Neural-network predictions for materials that may not exist (not first-principles results).

an ML model of a dielectric-dependent hybrid+SOC predicts that the NaSbO3/KTaO3 interface (substrate: KNbO3(001)) (remark: this method failed a lab check) has a ΔEv (NaSbO3 relative to KTaO3) of -0.3 eV. ML-r2SCAN meta-GGA gives a-W–Mo–Y (45 at.% W, 33 at.% Mo and 22 at.% Y) (remark: a learned potential made the glass) a mass density (ρ) of 11.5 g/cm³.